ML-DFT (r2SCAN) predicts that ScAsO4 (P21/c) (at 300 K) has a κ_L along c of 6.3 W m-1 K-1.